Estimated by a model fitted to DFT

With ML-estimated HSE06, we obtain for Al on In's site next to Te on O's site in bixbyite In2O3 (Ia-3) (remark: shallow levels aren't counted) a transition level above valence band (+4/+2) of 0.92 eV. With surrogate HSE06, we obtain for a Ge_In-Cuᵢ pair in zincblende InP (F4̄3m) a binding energy (positive if they attract) (Ge_In(+1) + Cu_i(+1) + 2 e⁻ → Ge_In–Cu_i(0)) of -0.24 eV. With ML-r2SCAN, we obtain for vacancy-mediated Cd diffusion on the C sublattice in 4H-SiC (net charge 0) a migration barrier of 5 eV. With ML-predicted HSE06, we obtain for a Sn_Hf-Cᵢ pair in monoclinic HfO₂ a binding energy (positive if they attract) (Sn_Hf(-2) + C_i(-2) → Sn_Hf–C_i(-4)) of -0.22 eV. With ML-HSE06, we obtain for vanadium diffusing interstitially in zincblende CdTe (singly positive) a migration barrier of 0.62 eV. Calculations on a C_La-F_O pair in rhombohedral perovskite LaAlO₃ with ML-estimated HSE06 (remark: shallow levels aren't counted) yield a transition level above valence band (+3/+2) of 0.26 eV. With ML-predicted r2SCAN, we obtain for S diffusing interstitially in rutile SnO₂ (net charge 0) a migration barrier of 0.75 eV. Calculations on Si on Ga's site next to a vacancy of N in wurtzite GaN (P63mc) with ML-estimated HSE06 yield a binding energy (positive if they attract) (Si_Ga(+1) + v_N(+3) → Si_Ga–v_N(+4)) of -1.58 eV.